Machine-learning estimates, not calculations

- cubic Al(100) grown on cubic Na2Te(110): estimated r2SCAN+rVV10 (remark: this method failed a lab check: work of separation) work of separation (WoS) 0.46 J/m²
- orthorhombic W2C(010) grown on orthorhombic NiGe(011): estimated r2SCAN+rVV10 work of separation (WoS) 3.29 J/m²
- Pm-3m TiIr3(100) on P63/mmc Dy(10-10): estimated r2SCAN+rVV10 work of separation (WoS) 4.57 J/m²
- rhombohedral Bi4Se3(0001) grown on cubic RuAl(111): estimated r2SCAN+rVV10 work of separation (WoS) 2.64 J/m²
- cubic Pt(100) grown on monoclinic Al2O3(100): estimated r2SCAN+rVV10 (remark: this method failed a lab check: work of separation) work of separation (WoS) 0.82 J/m²
- Fd-3m NdPt2(110) on Pna21 ZnSiN2(010): estimated r2SCAN+rVV10 (remark: this method failed a lab check: work of separation) work of separation (WoS) 2.28 J/m²
- hexagonal Ti2AlN(0001) grown on cubic Li(100): estimated r2SCAN+rVV10 work of separation (WoS) 1.98 J/m²
- tetragonal RuO2(110) grown on cubic Ir3Ge7(100): estimated r2SCAN+rVV10 work of separation (WoS) 2.2 J/m²
- hexagonal MoP(10-11) grown on cubic Yb(110): estimated r2SCAN+rVV10 work of separation (WoS) 2.39 J/m²
- P42/mnm MoO2(100) on P63/mmc BN(0001): estimated r2SCAN+rVV10 (remark: this method failed a lab check: work of separation) work of separation (WoS) 0.43 J/m²
- rhombohedral Ti8C5(0001) grown on hexagonal Mg(10-10): estimated r2SCAN+rVV10 work of separation (WoS) 3.01 J/m²
- cubic SrTl(110) grown on tetragonal OsAl2(001): estimated r2SCAN+rVV10 (remark: this method failed a lab check: work of separation) work of separation (WoS) 1.74 J/m²